the junction between Al<sub>0.9375</sub>Ga<sub>0.0625</sub>As<sub>0.125</sub>P<sub>0.875</sub> and Ga<sub>0.4375</sub>Al<sub>0.5625</sub>Sb, coherently strained to (001)-oriented GaAs<sub>0.375</sub>Sb<sub>0.625</sub> was studied in ML-HSE06 with spin–orbit coupling (remark: this method failed a lab check), where its hole barrier from the first layer into the second equals -1.0 eV.
In0.375Ga0.625As0.3125P0.6875/Al0.375Ga0.625As0.875P0.125 on GaAs(110) was studied in ML-HSE06 with spin–orbit coupling (remark: this method failed a lab check), where its hole barrier from the first layer into the second equals 0.0 eV.
Within ML-HSE06 with spin–orbit coupling, Al0.6875Ga0.3125As/Al0.5Ga0.5As on InP(110) (remark: this method failed a lab check) is found to have a hole barrier from the first layer into the second of -0.1 eV.
Within ML-HSE06 with spin–orbit coupling, the junction between Al<sub>0.3125</sub>In<sub>0.6875</sub>P and GaAs, coherently strained to (110)-oriented GaAs (remark: this method failed a lab check) is found to have a hole barrier from the first layer into the second of -0.5 eV.
Within ML-HSE06 with spin–orbit coupling, the junction between In<sub>0.1875</sub>Al<sub>0.6875</sub>Ga<sub>0.125</sub>N and Ga<sub>0.9375</sub>Al<sub>0.0625</sub>N, coherently strained to (0001)-oriented GaN (remark: this method failed a lab check) is found to have a hole barrier from the first layer into the second of -0.2 eV.
Within ML-HSE06 with spin–orbit coupling, In0.1875Al0.8125As0.6875Sb0.3125/Cd0.75Mg0.25S0.5Se0.5 on In0.4375Ga0.5625Sb(001) (remark: this method failed a lab check) is found to have a hole barrier from the first layer into the second of 1.2 eV.
Within ML-HSE06 with spin–orbit coupling, the junction between Zn<sub>0.6875</sub>Cd<sub>0.3125</sub>S<sub>0.8125</sub>Se<sub>0.1875</sub> and ZnTe<sub>0.1875</sub>Se<sub>0.8125</sub>, coherently strained to (001)-oriented InP (remark: this method failed a lab check) is found to have a hole barrier from the first layer into the second of -0.6 eV.
Within ML-HSE06 with spin–orbit coupling, the junction between Mg<sub>0.6875</sub>Hg<sub>0.3125</sub>Se and InAs, coherently strained to (110)-oriented Zn<sub>0.125</sub>Mg<sub>0.875</sub>Se (remark: this method failed a lab check) is found to have a hole barrier from the first layer into the second of -1.2 eV.